Surrogate-model predictions

Calculations on the 1NN complex of the Cl-on-N substitution with La on the Ga sublattice in wurtzite GaN with estimated HSE06 (remark: shallow levels aren't counted) yield a transition level below conduction band (+2/0) of 0.17 eV.

With ML-predicted HSE06, we obtain for a complex of the Se-on-S substitution and Zr on the W sublattice at nearest-neighbour separation in 2H-WS2 (P63/mmc) (remark: shallow levels aren't counted) a 0/-1 thermodynamic level below the CBM of 1.34 eV.